Task: estimate the ML-r2SCAN meta-GGA result for Ni<sub>4</sub>ZnAl<sub>3</sub> (Pmma).
Answer: unscreened free-electron (Drude) plasma energy 6.08 eV

Task: estimate the ML-r2SCAN meta-GGA result for La<sub>2</sub>PdNi<sub>3</sub>In<sub>2</sub> (P3m1).
Answer: unscreened free-electron (Drude) plasma energy 4.33 eV

Task: estimate the ML-r2SCAN meta-GGA result for TiCo<sub>2</sub>Ge<sub>2</sub> (I4/mmm).
Answer: unscreened free-electron (Drude) plasma energy 3.62 eV

Task: estimate the ML-r2SCAN meta-GGA result for In<sub>2</sub>Au<sub>4</sub>Ga<sub>3</sub>Ge (P-4m2).
Answer: unscreened free-electron (Drude) plasma energy 6.54 eV

Q: What does ML-r2SCAN meta-GGA give for Y<sub>2</sub>Cu<sub>2</sub>Ge<sub>3</sub> (Cmcm)?
A: The unscreened free-electron (Drude) plasma energy is 2.76 eV.

Q: What does ML-r2SCAN meta-GGA give for Sr<sub>2</sub>Co<sub>2</sub>Cd (Immm)?
A: The unscreened free-electron (Drude) plasma energy is 2.92 eV.

Q: What does ML-r2SCAN meta-GGA give for HfSb<sub>2</sub> (hafnium diantimonide) (I4/mcm)?
A: The unscreened free-electron (Drude) plasma energy is 1.98 eV.

Task: estimate the ML-r2SCAN meta-GGA result for Y<sub>4</sub>MgGa<sub>3</sub> (Cmmm).
Answer: unscreened free-electron (Drude) plasma energy 2.88 eV